Estimated by a model fitted to DFT

The B-C pair (B_Hf–C_Hf) in monoclinic HfO2 was studied in surrogate HSE06 hybrid DFT, where its binding energy (positive if they attract) (B_Hf(+1) + C_Hf(+2) → B_Hf–C_Hf(+3)) equals 1.63 eV.
The Be-Mo pair (Be_Zr–Mo_Zr) in m-ZrO2 was studied in surrogate HSE06 hybrid DFT, where its binding energy (positive if they attract) (Be_Zr(-2) + Mo_Zr(+2) → Be_Zr–Mo_Zr(0)) equals 1.24 eV.